# A fitted model's guesses (not calculations)

With ML-r2SCAN, we obtain for crystalline WZrC2 on amorphous HfO2 with 7 O/nm² between them (remark: a learned potential made the glass; this method failed a lab check) a gate electrode EWF of 4.02 eV. With ML-r2SCAN, we obtain for rhombohedral Ca2YPt9 (R-3m) an estimated bandgap of 0.00 eV.